According to ML-DFT-r2SCAN, a RhSc/a-HfO₂ gate stack, with 4.5 O/nm² at the interface (remark: a learned potential made the glass; this method failed a lab check) has a Φ_m,eff of 3.89 eV.
According to ML-DFT-r2SCAN, a largely disordered CoV/a-ZrO₂ gate stack, with 4.5 O/nm² at the interface (remark: a learned potential made the glass; this method failed a lab check) has a Φ_m,eff of 4.12 eV.
At the ML-DFT-r2SCAN level, a largely disordered Ru₃Al/a-SiO₂ gate stack (remark: a learned potential made the glass; this method failed a lab check) shows a Φ_m,eff of 4.48 eV.
At the ML-DFT-r2SCAN level, a Sb₃Hf/a-HfSiO₄ gate stack (remark: a learned potential made the glass; this method failed a lab check) shows a Φ_m,eff of 4.53 eV.
According to ML-DFT-r2SCAN, crystalline HfTiC2 on amorphous ZrO2 with 7 O/nm² between them (remark: a learned potential made the glass; this method failed a lab check) has a Φ_m,eff of 3.64 eV.
According to ML-DFT-r2SCAN, Lu3Hf on amorphous ZrO2 (remark: a learned potential made the glass; this method failed a lab check) has a Φ_m,eff of 3.59 eV.
At the ML-DFT-r2SCAN level, a crystalline MoWC₂/a-Al₂O₃ gate stack (remark: a learned potential made the glass; this method failed a lab check) shows a Φ_m,eff of 4.19 eV.
According to ML-DFT-r2SCAN, a Ti₃Fe/a-ZrO₂ gate stack (remark: a learned potential made the glass; this method failed a lab check) has a Φ_m,eff of 3.73 eV.
According to ML-DFT-r2SCAN, a Sr₃Ga/a-HfO₂ gate stack (remark: a learned potential made the glass; this method failed a lab check) has a Φ_m,eff of 3.22 eV.
According to ML-DFT-r2SCAN, a crystalline WZr/a-SiO₂ gate stack (remark: a learned potential made the glass; this method failed a lab check) has a Φ_m,eff of 3.72 eV.
At the ML-DFT-r2SCAN level, a crystalline W₃MoN₄/a-HfSiO₄ gate stack, with 7 O/nm² at the interface (remark: a learned potential made the glass; this method failed a lab check) shows a Φ_m,eff of 5.72 eV.
At the ML-DFT-r2SCAN level, a BiGa/a-ZrO₂ gate stack (remark: a learned potential made the glass; this method failed a lab check) shows a Φ_m,eff of 4.13 eV.
At the ML-DFT-r2SCAN level, a TaSb/a-HfO₂ gate stack (remark: a learned potential made the glass; this method failed a lab check) shows a Φ_m,eff of 4.50 eV.
At the ML-DFT-r2SCAN level, a crystalline IrW/a-ZrO₂ gate stack (remark: a learned potential made the glass; this method failed a lab check) shows a Φ_m,eff of 4.37 eV.
According to ML-DFT-r2SCAN, Ba3Ni on amorphous HfO2 with 7 O/nm² between them (remark: a learned potential made the glass; this method failed a lab check) has a Φ_m,eff of 3.38 eV.
According to ML-DFT-r2SCAN, a crystalline Zr₃TaN₄/a-Al₂O₃ gate stack, with 7 O/nm² at the interface (remark: a learned potential made the glass; this method failed a lab check) has a Φ_m,eff of 4.71 eV.
According to ML-DFT-r2SCAN, crystalline TiCu on amorphous ZrO2 (remark: a learned potential made the glass; this method failed a lab check) has a Φ_m,eff of 3.71 eV.
At the ML-DFT-r2SCAN level, a crystalline Pd₃Zr/a-Al₂O₃ gate stack (remark: a learned potential made the glass; this method failed a lab check) shows a Φ_m,eff of 4.34 eV.
At the ML-DFT-r2SCAN level, an AgTc/a-SiO₂ gate stack (remark: a learned potential made the glass; this method failed a lab check) shows a Φ_m,eff of 3.92 eV.
At the ML-DFT-r2SCAN level, a Nb₃Pd/a-SiO₂ gate stack (remark: a learned potential made the glass; this method failed a lab check) shows a Φ_m,eff of 4.13 eV.
At the ML-DFT-r2SCAN level, a crystalline Mo₃Ru/a-Al₂O₃ gate stack (remark: a learned potential made the glass; this method failed a lab check) shows a Φ_m,eff of 4.35 eV.
At the ML-DFT-r2SCAN level, a crystalline Ti₃ZrC₄/a-ZrO₂ gate stack, with 7 O/nm² at the interface (remark: a learned potential made the glass; this method failed a lab check) shows a Φ_m,eff of 3.74 eV.
According to ML-DFT-r2SCAN, a largely disordered Pb₃V/a-HfO₂ gate stack, with 7 O/nm² at the interface (remark: a learned potential made the glass; this method failed a lab check) has a Φ_m,eff of 4.59 eV.
At the ML-DFT-r2SCAN level, a Bi₃Ir/a-HfO₂ gate stack, with 2 O/nm² at the interface (remark: a learned potential made the glass; this method failed a lab check) shows a Φ_m,eff of 4.70 eV.